Estimated by a model fitted to DFT

{"formula": "cubic In2O3", "case": "one Sr atom in place of a host In atom with a single Hf atom replacing In as its nearest neighbour", "xc": "ML-estimated HSE06", "E_B (neutral) [eV]": 2.53}
{"formula": "α-Al2O3", "sg": "R-3c", "case": "nearest-neighbour pair of a single F interstitial and the Y_Al substitutional defect", "xc": "ML-estimated HSE06", "binding energy (positive if they attract) (Y_Al(0) + F_i(+1) → Y_Al–F_i(+1)) [eV]": 0.74}
{"formula": "wurtzite ZnO", "case": "C on O's site next to interstitial Li", "xc": "estimated HSE06", "binding energy when E_F lies at mid-gap [eV]": 0.2}
{"formula": "diamond", "case": "H_i interstitial beside an extra, interstitial fluorine atom", "xc": "estimated HSE06", "neutral-state association energy [eV]": 4.17}
{"formula": "wurtzite GaN", "sg": "P63mc", "case": "silicon atom occupying a gallium site beside lanthanum replacing a gallium atom", "xc": "ML-HSE06", "neutral binding energy [eV]": 0.21}
{"formula": "hafnon, HfSiO4", "case": "silver at a hafnium site next to cadmium replacing a silicon atom", "xc": "estimated HSE06", "energy released by the reaction Ag_Hf(-2) + Cd_Si(-2) → Ag_Hf–Cd_Si(-4) [eV]": -0.76}
{"formula": "diamond-cubic Ge", "sg": "Fd-3m", "case": "nearest-neighbor pair of interstitial O and an extra, interstitial Cu atom", "xc": "estimated HSE06", "binding energy with pair and constituents neutral [eV]": 0.25}
{"formula": "monoclinic Ga2O3", "case": "S_O-Cr_i pair", "xc": "ML-predicted HSE06", "charge-conserving binding energy for S_O(+2) + Cr_i(+2) → S_O–Cr_i(+4) [eV]": -0.69}
{"formula": "zinc-blende GaSb", "case": "Be_Ga-Cr_i complex", "xc": "surrogate HSE06", "binding energy (positive if they attract) (Be_Ga(-1) + Cr_i(+1) → Be_Ga–Cr_i(0)) [eV]": 0.43}
{"formula": "zinc-blende GaAs", "sg": "F-43m", "case": "Fe_Ga-Sr_Ga pair", "xc": "ML-predicted HSE06", "binding energy of the pair in charge state -1 [eV]": 0.12}
{"formula": "zinc-blende CdTe", "case": "C on Cd's site next to interstitial Cu", "xc": "estimated HSE06", "defect-pair binding energy for C_Cd(+2) + Cu_i(+1) → C_Cd–Cu_i(+3) [eV]": -0.42}
{"formula": "zinc-blende ZnSe", "case": "sulfur on the selenium site paired with an oxygen atom at an interstitial site", "xc": "ML-HSE06", "charge-conserving binding energy for S_Se(0) + O_i(+1) → S_Se–O_i(+1) [eV]": 0.22}